crystal  symmetry  system  method  remark  trap level Et − Ev (0/+) [eV]
Be₂AlP₅  #82  native beryllium interstitial (Beᵢ)  ML-HSE06  further charges may be stable  1.5
Sr₂CdS₃  #62  vacant sulfur site (Va_S)  ML-DD-RSH-CAM  further charges may be stable  2.1
Ba₃InSe₄Br  #140  aluminum-for-indium substitution (Al_In)  ML-r2SCAN+rVV10 with HSE06 band edges  further charges may be stable  0.2
Bi2Pb3W2Cl2O11  Cmc21  interstitial O  ML-HSE06  further charges may be stable  0.8